Machine-learning estimates, not calculations

Task: estimate the ML-predicted r2SCAN result for Pd on interstitial sites, q = 0 in BAs (F-43m) (zinc-blende).
Answer: rate-limiting migration barrier 1.08 eV

Task: estimate the ML-estimated HSE06 result for Hf substituting for Ga with P occupying one O site as its nearest neighbour in β-Ga2O3 (C2/m).
Answer: binding energy of the 0 complex 0.08 eV

Q: What does ML-predicted HSE06 give for a complex of Ba in place of one Hf atom and a Ti_Hf substitution in HfO2 (Pca21) (remark: shallow levels aren't counted)?
A: The transition level above valence band (0/-2) is 1.64 eV.

Q: What does ML-estimated HSE06 give for Ba on Ti's site next to F on O's site in rutile TiO2 (remark: shallow levels aren't counted)?
A: The thermodynamic charge transition level (-1/-2) from the valence band is 3.16 eV.

Task: estimate the ML-predicted HSE06 result for Zn in place of one Zr atom paired with a Li_i interstitial in monoclinic ZrO2.
Answer: binding energy (positive if they attract) (Zn_Zr(+1) + Li_i(+1) → Zn_Zr–Li_i(+2)) 0.49 eV

Task: estimate the surrogate r2SCAN result for As migration by the interstitial mechanism in HfSiO4 (I41/amd) (zircon-type, charge 0).
Answer: hopping barrier for long-range diffusion 0.55 eV

Q: What does surrogate HSE06 give for Al substituting for C with interstitial H as its nearest neighbour in 4H-SiC (remark: shallow levels aren't counted)?
A: The ε(0/-2) above the valence band maximum is 2.77 eV.

Task: estimate the ML-estimated HSE06 result for one Ga atom in an interstitial position with Hf on the Ga sublattice as its nearest neighbour in wurtzite GaN (P63mc).
Answer: neutral binding energy 0.65 eV

Task: estimate the ML-estimated HSE result for a complex of substitutional vanadium and substitutional oxygen in diamond (C).
Answer: binding energy (positive if they attract) (O_C(0) + vanadium_C(0) → O_C–vanadium_C(0)) 4.06 eV

Task: estimate the surrogate HSE06 result for Ca on the Al sublattice and a single P atom replacing Al on neighbouring sites in alpha-Al2O3 (R-3c).
Answer: association energy for Ca_Al(-1) + P_Al(-4) → Ca_Al–P_Al(-5) -0.85 eV

Q: What does estimated HSE06 give for the 1NN complex of the Cr_i defect with the H interstitial in zinc-blende InP (F-43m)?
A: The complex binding energy, Cr_i(0) + H_i(+1) + e⁻ → Cr_i–H_i(0) is 0.83 eV.

Q: What does ML-HSE06 give for Sb on Ge's site next to interstitial Li in diamond-cubic Ge (remark: shallow levels aren't counted)?
A: The transition level below conduction band (+2/0) is 0.11 eV.

Task: estimate the ML-HSE06 result for a nearest-neighbor pair of a Cr atom at an interstitial site and a Ga atom occupying a Si site in α-quartz SiO2.
Answer: pair binding energy (Ga_Si(-1) + Cr_i(+1) → Ga_Si–Cr_i(0)) 1.48 eV

Task: estimate the ML-r2SCAN result for Nb in interstitial configuration with charge 0 in BN (hexagonal).
Answer: diffusion barrier 0.48 eV

Task: estimate the estimated HSE06 result for the P_As substitutional defect in the first coordination shell of Si at a site normally held by Al in zinc-blende AlAs (F-43m).
Answer: binding energy for all-neutral constituents 0.02 eV

Q: What does ML-estimated r2SCAN give for mobile interstitial B, q = -1 in LaAlO3 (rhombohedral)?
A: The migration barrier is 1.77 eV.